Estimated by a model fitted to DFT

cubic CoSi(110)/tetragonal MgSiAs2(100) / estimated r2SCAN+rVV10 (remark: this method failed a lab check: work of separation) / work of separation 1.62 J/m²
hexagonal Cr2AlC(10-10)/cubic ThN(111) / estimated r2SCAN+rVV10 / work of separation 2.38 J/m²
Fd-3m Bi2Ir2O7(100) on Pm-3m FeCo(110) / estimated r2SCAN+rVV10 / work of separation 2.28 J/m²
cubic BaMoO3(110)/orthorhombic CsCuO(110) / estimated r2SCAN+rVV10 (remark: this method failed a lab check: work of separation) / work of separation 0.39 J/m²
cubic VH2(111)/hexagonal Zr5Si3(0001) / estimated r2SCAN+rVV10 / work of separation 2.72 J/m²
orthorhombic BaBr2(001)/orthorhombic As2O5(101) / estimated r2SCAN+rVV10 / work of separation 0.71 J/m²
cubic YH2(111)/TiSi2(021) (Cmcm) / estimated r2SCAN+rVV10 / work of separation 1.87 J/m²
Fm-3m Co2MnGa(100) on P-421m BaTe3(001) / estimated r2SCAN+rVV10 (remark: this method failed a lab check: work of separation) / work of separation 2.27 J/m²